# Values estimated by a neural network for materials that may not exist (not calculations)

Calculations on amorphous Si67Ti33 oxynitride with 40% N with ML-DFT-r2SCAN (remark: a learned potential made the glass) yield a static dielectric constant of 10.6.